A fitted model's guesses:

Fm-3m SrF2(110) on Pm-3m SrTiO3(100), fit 4 | ML-r²SCAN+rVV10 (remark: this method failed a lab check) | ideal work of separation: 1.1 J m-2
Te(10-10) on a ferroelectric orthorhombic HfO₂(100) substrate | ML-r²SCAN+rVV10 (remark: this method failed a lab check) | ideal work of separation: 0.4 J m-2
Im-3m Ta(110) on Ia-3 Lu2O3(110) | ML-r²SCAN+rVV10 (remark: this method failed a lab check) | ideal work of separation: 1.8 J m-2
Fm-3m NaBr(100) on P4/nmm BaHfN2(001) | ML-r²SCAN+rVV10 (remark: this method failed a lab check) | ideal work of separation: 0.5 J m-2
V₂AlC(0001) on a TaP(101) substrate | ML-r²SCAN+rVV10 (remark: this method failed a lab check) | ideal work of separation: 4.8 J m-2
I-42d AgAlTe2(101) on Immm RbO(001) | ML-r²SCAN+rVV10 (remark: this method failed a lab check) | ideal work of separation: 0.3 J m-2
TaMoN(001) on a TiSi(210) substrate | ML-r²SCAN+rVV10 (remark: this method failed a lab check) | ideal work of separation: 1.9 J m-2
PrOCl(001) on a BaCu₂O₂(001) substrate | ML-r²SCAN+rVV10 (remark: this method failed a lab check) | ideal work of separation: 0.5 J m-2
Ca₄Sb₂O(001) on an AlP(110) substrate | ML-r²SCAN+rVV10 (remark: this method failed a lab check) | ideal work of separation: 0.6 J m-2
KrF₂(101) on a CuS(0001) substrate | ML-r²SCAN+rVV10 (remark: this method failed a lab check) | ideal work of separation: 1.5 J m-2
P4/nmm SnO(001) on Pnma Pd3B(001) | ML-r²SCAN+rVV10 (remark: this method failed a lab check) | ideal work of separation: 1.6 J m-2
CaI₂(0001) on a La₂O₂S(01-11) substrate | ML-r²SCAN+rVV10 (remark: this method failed a lab check) | ideal work of separation: 0.3 J m-2